Machine-learning estimates, not calculations

With ML-estimated r²SCAN+rVV10, we obtain for Rh(111) in contact with TeO2(101) (paratellurite structure) (remark: this method failed a lab check: a work of adhesion's change between two substrates) a work of separation of 1.17 J/m².
With ML-estimated r²SCAN+rVV10, we obtain for Na2O(110) with a WC(10-11) overlayer (remark: this method failed a lab check: work of separation) a work of separation of 1.85 J/m².
With ML-estimated r²SCAN+rVV10, we obtain for P-31c Ti6O(0001) on Fd-3m Si(111) (remark: this method failed a lab check: work of separation) a work of separation of 3.93 J/m².
With ML-estimated r²SCAN+rVV10, we obtain for CaCN2(01-12) with a tetragonal YSi2(001) overlayer (remark: this method failed a lab check: work of separation) a work of separation of 0.62 J/m².
With ML-estimated r²SCAN+rVV10, we obtain for MgGeAs2(110) with a FePt(001) overlayer (remark: this method failed a lab check: work of separation) a work of separation of 2.8 J/m².
With ML-estimated r²SCAN+rVV10, we obtain for CeO2(111) with a SnS2(0001) overlayer a work of separation of 0.55 J/m².
With ML-estimated r²SCAN+rVV10, we obtain for Pm-3m Sr3BiN(100) on Pnma NaMgF3(010) a work of separation of 1.01 J/m².
Calculations on Fe3Al2Si4(001) with a Sn(100) overlayer with ML-estimated r²SCAN+rVV10 yield a work of separation of 2.22 J/m².